ML-r²SCAN+rVV10 predicts that amorphous aluminum silicon lead oxide (Al$_{0.51}$Si$_{0.25}$Pb$_{0.24}$O$_{1.505}$) (remark: a learned potential made the glass) has an average bond length of 1.96 Å.